A fitted model's guesses (not simulated directly).

At the ML-HSE06 level, C15H17N3O4 (space group P-1) shows an estimated bandgap of 3.28 eV.
At the ML-HSE06 level, RbPu4TlI16 (space group Amm2) shows an estimated bandgap of 1.32 eV.
According to ML-HSE06, Bi2Co2NbSc (space group Pmn2_1) has an estimated bandgap of 1.15 eV.
At the ML-HSE06 level, Cu4ZnLuGdS6 (space group P-1) shows an estimated bandgap of 2.39 eV.
At the ML-HSE06 level, KGeSb (space group P63mc) shows an estimated bandgap of 0.75 eV.
According to ML-HSE06, Pd2Y2S5 (space group R-3m) has an estimated bandgap of 1.40 eV.
At the ML-HSE06 level, Sn4As2Se (space group P-1) shows an estimated bandgap of 0.00 eV.
At the ML-HSE06+D3 level, BiLa3O3 (space group Pnnm) shows an estimated bandgap of 0.99 eV.
According to ML-HSE06, Mg3NbO5 (space group P1) has an estimated bandgap of 1.77 eV.
At the ML-HSE06 level, HgNa2Se2 (space group I4/mmm) shows an estimated bandgap of 2.08 eV.
At the ML-HSE06 level, AuBaF4 (space group I4/mcm) shows an estimated bandgap of 2.98 eV.
According to ML-HSE06, CeLi2As2 (space group P-3m1) has an estimated bandgap of 1.29 eV.